Estimated by a model fitted to DFT

Calculations on the Cu_i–C_O complex in tetragonal zirconium orthosilicate (ZrSiO4) (I41/amd, tetragonal) with ML-estimated HSE06 (remark: shallow levels aren't counted) yield an E_CBM - E(+1/+3) of 4.07 eV.
With ML-estimated HSE06, we obtain for C on Al's site next to interstitial Al in wurtzite AlN (P63mc) (remark: shallow levels aren't counted) an E_CBM - E(+2/+4) of 3.92 eV.
With ML-HSE06, we obtain for a vanadium interstitial defect next to niobium replacing gallium in zinc-blende gallium(III) arsenide (F-43m, cubic) (remark: shallow levels aren't counted) an E_CBM - E(+2/+3) of 1.28 eV.
Calculations on the V_N–Lu_Ga complex in wurtzite gallium(III) nitride (P63mc, hexagonal) with ML-HSE06 (remark: shallow levels aren't counted) yield an E_CBM - E(-1/0) of 0.11 eV.
Calculations on the Ta_Zr–Lu_Hf complex in monoclinic ordered Hf0.5Zr0.5O2 (Pc, monoclinic) (alloy in an ordered configuration) with ML-estimated HSE06 (remark: shallow levels aren't counted) yield an E_CBM - E(0/+1) of 5.13 eV.
Calculations on the Sn_B–Ga_B complex in h-boron nitride (P63/mmc, hexagonal) with ML-estimated HSE06 (remark: shallow levels aren't counted) yield an E_CBM - E(-1/+1) of 2.2 eV.
Calculations on the Ni_Cd–C_Cd complex in zinc-blende cadmium telluride (F-43m, cubic) with surrogate HSE06 (remark: shallow levels aren't counted) yield an E_CBM - E(0/+2) of 0.65 eV.
Calculations on Be on Hf's site next to Cd on Hf's site in monoclinic HfO2 (P21/c) with ML-predicted HSE06 (remark: shallow levels aren't counted) yield an E_CBM - E(-1/0) of 4.53 eV.
With ML-predicted HSE06, we obtain for C on O's site next to interstitial O in α-Al2O3 (R-3c) (remark: shallow levels aren't counted) an E_CBM - E(-2/-1) of 2.74 eV.
Calculations on interstitial C next to interstitial Cr in diamond cubic Si (Fd-3m) with ML-HSE06 (remark: shallow levels aren't counted) yield an E_CBM - E(0/+1) of 0.89 eV.
Calculations on a vanadium interstitial defect next to a nitrogen interstitial defect in cubic yttrium(III) oxide with ML-estimated HSE06 (remark: shallow levels aren't counted) yield an E_CBM - E(-3/-2) of 0.11 eV.
With ML-estimated HSE06, we obtain for the H_i–Sn_Sr complex in tetragonal strontium titanium oxide (remark: shallow levels aren't counted) an E_CBM - E(+1/+3) of 0.83 eV.
Calculations on Nb on Zr's site next to Se on O's site in monoclinic ZrO2 (P21/c) with estimated HSE06 (remark: shallow levels aren't counted) yield an E_CBM - E(+3/+5) of 4.47 eV.
With ML-estimated HSE06, we obtain for the Te_O–Fe_La complex in hexagonal lanthanum(III) oxide (P-3m1, trigonal) (remark: shallow levels aren't counted) an E_CBM - E(+2/+4) of 4.12 eV.